Estimates, from a fitted model

Columns: ML-estimated band gap [electronvolts]; ML-estimated bulk modulus [GPa]; ML-estimated electronic dielectric constant
Sr₃Al₂N₄ is 2.95 101 4.9
CaFe₂(SeO₃)₄ is 2.52 45.8 3.9
Zn₂CdTeO₆ is 3.18 146 3.8
BaYSi₃.₉₉Hf₀.₀₁N₇ is 4.88 181 4.8
AlCu₃Bi₆S₁₀ is 0.83 49.4 12
NaV₂Cl₃O₁₃ is 2.86 20.5 3.2
Yb₀.₈B₀.₂Te is 1.06 43.9 8
Cs4Sn(PbCl4)3 is 2.76 20.4 3.9
SiBiB₃ is 1.14 93 11
HgAs₁₀S₂C₄ is 1.63 20.5 7.5
Mn₈Sn₄S₁₅ is 1.65 52 7.3
Li₂CuBiS₃ is 1.18 38.9 7.8
GeSb₀.₁As₁.₉S₄ is 2.19 16.2 7.3
Cs0.9K0.1O1.87 is 2.04 18.9 2.6
EuGaCuSe₃ is 2.00 44.4 6.9
Ba4Li3Mg2P5 is 1.60 41.9 7.6
ordered Ca₀.₇₅Ba₀.₂₅HBr is 4.73 29.1 3.8
In₂MgTe₄ is 1.56 26.2 7.6
Sr5.1Ba0.9Ti5O16 is 3.33 155 5.2
CoI₆Rb₄ is 2.90 11.7 3.1
ZrS₀.₁₉Se₁.₈₁ is 1.07 37.2 10
Al₀.₆₄In₀.₃₆P₀.₇₅Sb₀.₂₅ is 1.84 73 9
Sr9Cr4.94Al0.06O18 is 0.43 134 5.4
BiSe2 is 0.72 34.5 16